Neural-network predictions.

the tantalum disulfide/tin diselenide monolayer junction was studied in ML-r2SCAN+rVV10, where its unrelaxed work of adhesion equals 0.25 J/m².
Within ML-r2SCAN+rVV10, the molybdenum(110)/bismuth telluride monolayer junction is found to have an unrelaxed work of adhesion of 3.06 J/m².
Within ML-r2SCAN+rVV10, the gallium(010)/molybdenum disulfide monolayer junction is found to have an unrelaxed work of adhesion of 0.53 J/m².
Within ML-r2SCAN+rVV10, the zirconium nitride (100)/phosphorene monolayer junction is found to have an unrelaxed work of adhesion of 1.40 J/m².
Within ML-r2SCAN+rVV10, the purple plague (111)/titanium trisulfide monolayer junction is found to have an unrelaxed work of adhesion of 1.66 J/m².
the hafnium nitride (100)/MoSSe monolayer (S side down) junction was studied in ML-r2SCAN+rVV10, where its unrelaxed work of adhesion equals 1.66 J/m².
the cobalt disilicide (110)/tin diselenide monolayer junction was studied in ML-r2SCAN+rVV10, where its unrelaxed work of adhesion equals 3.51 J/m².
the bismuth(0001)/α-In₂Se₃ monolayer (tetrahedral indium down) junction was studied in ML-r2SCAN+rVV10, where its unrelaxed work of adhesion equals 0.24 J/m².
the nickel(100)/arsenene monolayer junction was studied in ML-r2SCAN+rVV10, where its unrelaxed work of adhesion equals 2.05 J/m².
Within ML-r2SCAN+rVV10, the gold(111)/bismuth oxybromide monolayer junction is found to have an unrelaxed work of adhesion of 0.39 J/m².
the PtTe/zirconium diselenide monolayer junction was studied in ML-r2SCAN+rVV10, where its unrelaxed work of adhesion equals 0.30 J/m².
the hafnium(10-10)/arsenene monolayer junction was studied in ML-r2SCAN+rVV10, where its unrelaxed work of adhesion equals 5.26 J/m².
the vanadium ditelluride/phosphorene monolayer junction was studied in ML-r2SCAN+rVV10, where its unrelaxed work of adhesion equals 0.30 J/m².
Within ML-r2SCAN+rVV10, monolayer PtTe2 on Sn(101) is found to have an unrelaxed work of adhesion of 0.53 J/m².
Within ML-r2SCAN+rVV10, the tantalum(111)/zirconium disulfide monolayer junction is found to have an unrelaxed work of adhesion of 2.98 J/m².
Within ML-r2SCAN+rVV10, monolayer HfSe2 on VTe2 is found to have an unrelaxed work of adhesion of 0.27 J/m².
Within ML-r2SCAN+rVV10, the Nb₂CS₂/MoSSe monolayer (Se side down) junction is found to have an unrelaxed work of adhesion of 0.36 J/m².
Within ML-r2SCAN+rVV10, monolayer PbI2 on Ta(110) is found to have an unrelaxed work of adhesion of 2.30 J/m².
Within ML-r2SCAN+rVV10, the rhenium(10-10)/WSi₂N₄ monolayer junction is found to have an unrelaxed work of adhesion of 0.52 J/m².
the tin(101)/tin monoxide monolayer junction was studied in ML-r2SCAN+rVV10, where its unrelaxed work of adhesion equals 0.34 J/m².
the CuZn(110)/antimony telluride monolayer junction was studied in ML-r2SCAN+rVV10, where its unrelaxed work of adhesion equals 0.82 J/m².
the titanium carbide (100)/zirconium diselenide monolayer junction was studied in ML-r2SCAN+rVV10, where its unrelaxed work of adhesion equals 0.54 J/m².
Within ML-r2SCAN+rVV10, the PtTe/antimonene monolayer junction is found to have an unrelaxed work of adhesion of 0.39 J/m².
the zirconium silicon selenide/bismuth oxyiodide monolayer junction was studied in ML-r2SCAN+rVV10, where its unrelaxed work of adhesion equals 0.24 J/m².